Machine-learning estimates (not first-principles results).

We ran ML-r²SCAN+rVV10 on Cs3La3SnS8 (R-3m) and found that its mean electron effective mass is 0.44 electron masses. We ran ML-r²SCAN+rVV10 on non-crystalline TaHfOx (Ta:Hf = 61:39) (remark: a learned potential made the glass) and found that its formation energy is -3.27 eV/atom. We ran ML-r²SCAN+rVV10 with HSE06 band edges on monoclinic Lu2SiO5(20-1)/cubic InAs(110) and found that its valence offset (film less substrate) is -3.05 eV. When Bi2Pd2Ir intermetallic (C2/m) is calculated with ML-r²SCAN, the estimated band gap is 0.00 eV. We ran ML-r²SCAN on K2TeGeO6 (C2/c) and found that its hole mass is 9.1 m_e. When HfNi2Ga on top of CdSe(10-10) is calculated with ML-r²SCAN with HSE06 band edges (remark: this method failed a lab check), the electron barrier is -0.21 eV. We ran ML-r²SCAN+rVV10 on K2GeI4Br2 (C2/m) and found that its hole mass is 0.80 m_e. When a BaTiO3/PbSn0.5Ti0.5O3 heterostructure, strained to CaTiO3 (001) is calculated with an ML model of a dielectric-dependent hybrid+SOC (remark: this method failed a lab check), the hole barrier from the first layer into the second is -0.74 eV.